Values estimated by a neural network for possibly hypothetical materials (not first-principles results)

Task: estimate the ML-r2SCAN+rVV10 result for Ba2Ra2Bi2S [I4/mmm].
Answer: Poisson ratio (ν) 0.262

Q: What does ML-DFT (r2SCAN) give for Mg2Pd9Zn [P4/mmm, #123]?
A: The Poisson ratio (ν) is 0.381.

Task: estimate the ML-DFT (r2SCAN) result for ThRu4H4 [I41/acd, #142].
Answer: Poisson ratio (ν) 0.328

Task: estimate the ML-DFT (r2SCAN) result for Sr2MgAu [Amm2].
Answer: Poisson ratio (ν) 0.323

Task: estimate the ML-DFT (r2SCAN) result for K2Eu3ThS5 [Pm].
Answer: Poisson ratio (ν) 0.253

Q: What does ML-DFT (r2SCAN) give for Ca2Co3AlSi4 [R-3m, #166]?
A: The Poisson ratio (ν) is 0.247.

Task: estimate the ML-DFT (r2SCAN) result for Sc4IrW3 [P4/mmm, #123].
Answer: Poisson ratio (ν) 0.326

Task: estimate the ML-DFT (r2SCAN) result for Mg4SnN3 [P63/mmc, #194].
Answer: Poisson ratio (ν) 0.271

Q: What does ML-DFT (r2SCAN) give for Rb2Cd(HfO3)2 [R-3m, #166]?
A: The Poisson ratio (ν) is 0.300.

Task: estimate the ML-r2SCAN+rVV10 result for AuHg8As15 [Cm, #8].
Answer: Poisson ratio (ν) 0.328

Task: estimate the ML-DFT (r2SCAN) result for TlPrMo2O8 [P4/nnc, #126].
Answer: Poisson ratio (ν) 0.269

Task: estimate the ML-r2SCAN+rVV10 result for Rb6InGa2Sn3P9 [P21, #4].
Answer: Poisson ratio (ν) 0.264

Q: What does ML-r2SCAN+rVV10 give for Bi2Te [P-3m1, #164]?
A: The Poisson ratio (ν) is 0.257.

Task: estimate the ML-DFT (r2SCAN) result for Sc4AlSi3 [I41/amd].
Answer: Poisson ratio (ν) 0.228

Task: estimate the ML-DFT (r2SCAN) result for Ba2ZrN3 [I4mm].
Answer: Poisson ratio (ν) 0.323

Q: What does ML-r2SCAN+U give for CaMn2O4 [C2/m, #12]?
A: The Poisson ratio (ν) is 0.284.

Task: estimate the ML-DFT (r2SCAN) result for YCrSi2 [Cmcm, #63].
Answer: Poisson ratio (ν) 0.220

Task: estimate the ML-DFT (r2SCAN) result for Ti2ScIr [Fm-3m, #225].
Answer: Poisson ratio (ν) 0.357

Task: estimate the ML-DFT (r2SCAN) result for Sr2TaO5 [P4/mmm, #123].
Answer: Poisson ratio (ν) 0.300

Task: estimate the ML-DFT (r2SCAN) result for La2NiSb8 [P4/mmm, #123].
Answer: Poisson ratio (ν) 0.351

Task: estimate the ML-DFT (r2SCAN) result for Ba2Zn6Ga3 [P-62m, #189].
Answer: Poisson ratio (ν) 0.309

Task: estimate the ML-DFT (r2SCAN) result for La5In4Mn [P4/mmm, #123].
Answer: Poisson ratio (ν) 0.302

Q: What does ML-DFT (r2SCAN) give for MnZn5 [Amm2]?
A: The Poisson ratio (ν) is 0.293.

Q: What does ML-DFT (r2SCAN) give for Zr3V3Sn2Pd7Pt [P-62m]?
A: The Poisson ratio (ν) is 0.337.

Task: estimate the ML-r2SCAN+U result for Sr3Co2O7 [Cmc21, #36].
Answer: Poisson ratio (ν) 0.294

Q: What does ML-DFT (r2SCAN) give for Sr5In2Bi [I4/mcm, #140]?
A: The Poisson ratio (ν) is 0.244.

Task: estimate the ML-r2SCAN+U result for AgMn(PO4)2 [P-1, #2].
Answer: Poisson ratio (ν) 0.206

Task: estimate the ML-DFT (r2SCAN) result for Pt2CuSn [I4/mmm, #139].
Answer: Poisson ratio (ν) 0.366

Q: What does ML-DFT (r2SCAN) give for AgBiPS4 [Imma, #74]?
A: The Poisson ratio (ν) is 0.375.

Q: What does ML-DFT (r2SCAN) give for Ti4SnC2P [P-6m2, #187]?
A: The Poisson ratio (ν) is 0.210.

Task: estimate the ML-DFT (r2SCAN) result for Er3Ba3Ga8 [Immm, #71].
Answer: Poisson ratio (ν) 0.230

Task: estimate the ML-DFT (r2SCAN) result for YRh3Sn2 [P6mm, #183].
Answer: Poisson ratio (ν) 0.279